Values estimated by a neural network for possibly hypothetical materials (not calculations):

* orthorhombic Ca$_{2}$Ir$_{4}$GaP$_{3}$ (Cmmm): ML-r²SCAN elastic shear modulus 72 GPa
* rhombohedral Mg$_{7}$Sc$_{28}$VGaPt$_{27}$ (11$\bar{2}$3) (R3m): ML-r²SCAN vacuum work function 3.56 eV
* Fm-3m Ni(100) on I41/amd GdVO4(110): ML-r2SCAN+rVV10 with HSE06 band edges (remark: this method failed a lab check; 4f levels left out) n-type SBH 0.57 eV
* orthorhombic Ca$_{6}$Zn$_{3}$In$_{3}$IrRh (Pmn2$_{1}$): ML-r²SCAN predicted band-gap energy 0.00 eV